Surrogate-model predictions

K3AuO (110) [Pm-3m]/LaGaAs2 (001) [P-4m2] [zincblende (100)] interface, fit 2 | ML-r²SCAN+rVV10 with HSE06 band edges | ΔE_v (K3AuO relative to LaGaAs2) -0.66 eV
CsF (100) [Fm-3m]/KZnF3 (110) [Pm-3m] interface | ML-r²SCAN+rVV10 with HSE06 band edges | ΔE_v (CsF relative to KZnF3) 1.11 eV
CuInS2 (110) [I-42d]/ZnSe (100) [F-43m] interface | ML-r²SCAN+rVV10 with HSE06 band edges | ΔE_v (CuInS2 relative to ZnSe) 0.38 eV
MgF2 (110) [P42/mnm]/Xe (110) [Fm-3m] interface | ML-r²SCAN+rVV10 with HSE06 band edges | ΔE_v (MgF2 relative to Xe) -3.46 eV
Fm-3m ThO2(111) on P63/mmc WS2(0001) | ML-r²SCAN+rVV10 with HSE06 band edges | ΔE_v (ThO2 relative to WS2) -1.50 eV
ZrOS (100) [P213]/BaSnO3 (100) [Pm-3m] interface | ML-r²SCAN+rVV10 with HSE06 band edges | ΔE_v (ZrOS relative to BaSnO3) 1.66 eV
SrS (100) [Fm-3m]/WSe2 (0001) [P63/mmc] interface | ML-r²SCAN+rVV10 with HSE06 band edges | ΔE_v (SrS relative to WSe2) -0.22 eV
BaAl2Te4 (100) [P4/nbm]/InGaP2 (100) [P-4m2] [zincblende (110)] interface | ML-r²SCAN+rVV10 with HSE06 band edges | ΔE_v (BaAl2Te4 relative to InGaP2) -0.73 eV
GeO2 (100) [P42/mnm]/CaGa2As2 (10-14) [R-3m] interface | ML-r²SCAN+rVV10 with HSE06 band edges | ΔE_v (GeO2 relative to CaGa2As2) -4.30 eV
BeF2 (10-11) [P3121]/BN (110) [F-43m] interface | ML-r²SCAN+rVV10 with HSE06 band edges | ΔE_v (BeF2 relative to BN) -4.57 eV
CaMnO3 (010) [Pnma]/CdS (110) [F-43m] interface | ML-r²SCAN+rVV10 with HSE06 band edges | ΔE_v (CaMnO3 relative to CdS) -1.20 eV
MgO2H2 (0001) [P-3m1]/MgB7 (001) [Imma] interface | ML-r²SCAN+rVV10 with HSE06 band edges | ΔE_v (MgO2H2 relative to MgB7) -3.38 eV
CaO (100) [Fm-3m]/AuI (001) [P42/ncm] interface | ML-r²SCAN+rVV10 with HSE06 band edges | ΔE_v (CaO relative to AuI) -0.37 eV
Al2O3 (0001) [R-3c]/SrWO4 (001) [I41/a] interface | ML-r²SCAN+rVV10 with HSE06 band edges | ΔE_v (Al2O3 relative to SrWO4) 1.14 eV
CaTiO3 (100) [Pnma]/AlP (110) [F-43m] interface, fit 2 | ML-r²SCAN+rVV10 with HSE06 band edges | ΔE_v (CaTiO3 relative to AlP) -3.20 eV
Fm-3m LiBr(110) on Pmn21 Cu2CdSiS4(010) | ML-r²SCAN+rVV10 with HSE06 band edges | ΔE_v (LiBr relative to Cu2CdSiS4) -1.52 eV
NaBr (100) [Fm-3m]/InP (110) [F-43m] interface, fit 2 | ML-r²SCAN+rVV10 with HSE06 band edges | ΔE_v (NaBr relative to InP) -2.10 eV
Pnma Sr2Si(100) on C2/c Li3TaO4(001) | ML-r²SCAN+rVV10 with HSE06 band edges | ΔE_v (Sr2Si relative to Li3TaO4) 4.87 eV
SrF2 (110) [Fm-3m]/K2PtS2 (011) [Immm] interface | ML-r²SCAN+rVV10 with HSE06 band edges | ΔE_v (SrF2 relative to K2PtS2) -5.20 eV
AlN (10-10) [P63mc]/Si (111) [Fd-3m] interface | ML-r²SCAN+rVV10 with HSE06 band edges | ΔE_v (AlN relative to Si) -2.76 eV
Fm-3m ZrO2(110) on C2/m MnPS3(001) | ML-r²SCAN+rVV10 with HSE06 band edges | ΔE_v (ZrO2 relative to MnPS3) 0.61 eV
GeTe (110) [Fm-3m]/Te (10-10) [P3121] interface | ML-r²SCAN+rVV10 with HSE06 band edges | ΔE_v (GeTe relative to Te) 0.28 eV
RbBr (100) [Fm-3m]/Ca3SiO (001) [Pnma] interface | ML-r²SCAN+rVV10 with HSE06 band edges | ΔE_v (RbBr relative to Ca3SiO) -5.40 eV
ZnSe (110) [F-43m]/SrO (100) [Fm-3m] interface | ML-r²SCAN+rVV10 with HSE06 band edges | ΔE_v (ZnSe relative to SrO) 0.49 eV